Calculated results with some random noise added

{"formula": "polar orthorhombic HfO2", "case": "O monovacancy in the first coordination shell of the Mg_Hf substitutional defect", "xc": "approximate HSE06", "fixed-charge binding energy (q = 0) [eV]": 1.31}
{"formula": "SiC", "sg": "P63mc", "case": "mobile interstitial K in charge state +1, 4H", "xc": "approximate r2SCAN", "remark": "r2SCAN's barrier changed by -0.42 eV from the smaller supercell to the larger, so it may not be converged in the cell's size; At the highest saddle the closed shell isn't the lowest electronic state", "migration enthalpy (within the (0 0 1) plane) [eV]": 2.01}
{"formula": "α-Al2O3", "case": "C on the O sublattice directly beside an empty O lattice site", "xc": "approximate HSE06", "+2/+1 transition level relative to the CBM (downward) [eV]": 5.04}